YRu6As4 [P-6m2]; ML-r²SCAN; transverse sound velocity 3.18 km/s
MnPd4Ge5 [P4/mmm]; ML-r²SCAN; transverse sound velocity 1.83 km/s
CaAs2 [P-62c, #190]; ML-r2SCAN+rVV10; transverse sound velocity 2.59 km/s
SrHfTe3 [Pnma, #62]; ML-r2SCAN+rVV10; transverse sound velocity 1.84 km/s
UCaNi2P2 [P-3m1, #164]; ML-r²SCAN; transverse sound velocity 2.84 km/s
Ba4CuRuO8 [Cmmm, #65]; ML-r2SCAN+U; transverse sound velocity 2.56 km/s
ZnInAsS [R3m, #160]; ML-r²SCAN; transverse sound velocity 2.39 km/s
Zr4Ti6Zn3Ag2Pd [P2_1/m, #11]; ML-r²SCAN; transverse sound velocity 2.52 km/s
AcLaSc4C3O2 [Pnma]; ML-r²SCAN; transverse sound velocity 3.67 km/s
CaHf2Cu4PdPt2 [P-4m2, #115]; ML-r²SCAN; transverse sound velocity 1.89 km/s
AgLuGeS4 [I-4, #82]; ML-r2SCAN+rVV10; transverse sound velocity 1.78 km/s
Sr2TiTaO6 [I4/m, #87]; ML-r²SCAN; transverse sound velocity 3.60 km/s
Ti3TaTe8 [R-3m]; ML-r2SCAN+rVV10; transverse sound velocity 1.63 km/s
Hf3Sn5 [Cmmm]; ML-r²SCAN; transverse sound velocity 1.93 km/s
ordered LaGe1.5Si0.5 [Imm2, #44]; ML-r²SCAN; transverse sound velocity 1.90 km/s
Ca3NiIn3Ge2 [P-62m, #189]; ML-r²SCAN; transverse sound velocity 2.79 km/s
SrPt3 [Pm-3m, #221]; ML-r²SCAN; transverse sound velocity 1.80 km/s
Na2EuIrF16 [P-1, #2]; ML-r2SCAN+rVV10; transverse sound velocity 1.56 km/s
ordered Hf0.5Zr0.5AsSe [Imm2, #44]; ML-r²SCAN; transverse sound velocity 2.96 km/s
Si2Sn4B3Ir3 [P4/mmm, #123]; ML-r²SCAN; transverse sound velocity 2.67 km/s
InGeTaO6 [P-1, #2]; ML-r²SCAN; transverse sound velocity 3.43 km/s
ordered YAlGe0.5Si0.5 [P4mm, #99]; ML-r²SCAN; transverse sound velocity 3.46 km/s
NiMo4Ir5 [P4/mmm, #123]; ML-r²SCAN; transverse sound velocity 3.30 km/s
Y2RhGa4Ge2 [I4/mmm]; ML-r²SCAN; transverse sound velocity 2.74 km/s